ML estimates for possibly hypothetical materials:

## La₈Cu₇CrO₂₄ (Pm3̄m)
ML-r2SCAN+U results
rms electron group velocity at EF: 3.37 ×10⁵ m/s